These calculated values have been blurred a little, so none is exact.

Approximate PBE0 | a Ge substitutional on Zr paired with a La substitutional on Zr in baddeleyite (ZrO2) (remark: the host may rearrange around Ge_Zr–La_Zr(+1)) | (+1/0) charge transition level above the VBM | 0.50 eV
The approximate HSE06 prediction for the (−1/−2) charge transition level above the VBM of a Cd substitutional on In paired with a Zn substitutional on In in cubic InP (F-43m) (remark: Cd_In–Zn_In(-1) may not be converged) is 0.83 eV.
Density functional theory with approximate r2SCAN puts the (+2/0) charge transition level above the VBM for Sb on Si's site next to interstitial F in diamond cubic Si (Fd-3m) at about 0.12 eV.
We report the approximate HSE06 (−1/−2) charge transition level above the VBM for a Sn substitutional on Si paired with interstitial O in low quartz (SiO2) (remark: the host may rearrange around Sn_Si–O_i(-1)) as 4.04 eV.
If you need the (−1/−2) charge transition level above the VBM for a Hf substitutional on Si paired with a Si vacancy defect in β-Si3N4 (P63/m) (remark: the host may rearrange around Hf_Si–v_Si(-1); the host may rearrange around Hf_Si–v_Si(-2); Hf_Si–v_Si can rearrange into a lower defect), approximate PBE0 gives 2.13 eV.
The predicted (+3/0) charge transition level above the VBM for a N substitutional on O paired with a H interstitial in c-In2O3, using approximate HSE06, is about 0.53 eV.
According to approximate PBE0, the (+1/−2) charge transition level above the VBM for C on O's site next to Zr on Hf's site in HfO2 (Pca21) equals 3.78 eV.
The approximate r2SCAN number for the (+1/−1) charge transition level above the VBM of a F interstitial in alpha-GaN (remark: F_i can rearrange into a lower defect) is 0.25 eV.
